Approximate values: calculated results with some random noise added.

The approximate DFT (r2SCAN) prediction for the association energy for (Mg_Zn–N_O)^- from Mg_Zn^0 + N_O^- (> 0 is attractive) of the N-Mg pair (N_O–Mg_Zn) in zincite (ZnO) is about -0.2 eV.
Within approximate r²SCAN+rVV10 with HSE06 band edges, the E_c − E_F at the interface for NbGa3(101) (I4/mmm) on La2SiO5(10-1) (P21/c) (remark: this method failed a lab check: a barrier's change between two metals on one substrate) comes to about 2.4 eV.
Turning to vanadium migration by the vacancy mechanism in W (Im-3m, bcc, on W's site, paired with a vacancy of W), the approximate DFT (r2SCAN) solute-vacancy binding energy (positive = attractive) amounts to -0.02 eV.
The valence band offset (β-In0.25Ga1.75O3 relative to β-AlGaO3) for the β-Ga1.75In0.25O3/β-AlGaO3 heterojunction on a (001) β-Ga2O3 substrate (remark: this method failed a lab check: barrier for holes), according to approximate dielectric-dependent hybrid + SOC, is about 0.05 eV.
The short answer is that the approximate hybrid DFT (HSE06) association energy for neutral defects (> 0 is attractive) for the Cl-Cl pair (Cl_S–Cl_S) in 2H-MoS2 (P63/mmc) is about 0.17 eV.
The approximate DFT (r2SCAN) result for the 3D migration barrier of migration of the F_O–V_O pair in rutile TiO2 (+3 charge state) (remark: The guest and the vacancy have formal charges of one sign, so they may repel, and be kept together only by the definition) is about 1.60 eV.
In the case of CdCN2(01-12) (R-3m) on top of SrTiO3(100) (Pm-3m), the conduction band offset (CdCN2 relative to SrTiO3) from approximate r²SCAN+rVV10 with HSE06 band edges is about 1.43 eV.
Method: approximate hybrid DFT (HSE06); property: association energy for neutral defects (> 0 is attractive); structure: the Sn-Si pair (Sn_Zn–Si_Zn) in wurtzite ZnO; value: -0.01 eV.
Here the association energy for neutral defects (> 0 is attractive) for C on O's site next to Mg on Hf's site in HfZrO4 (Pc, an ordered alloy) (remark: the host may rearrange around Mg_Hf(0)) is given by approximate hybrid DFT (HSE06) as 5.4 eV.
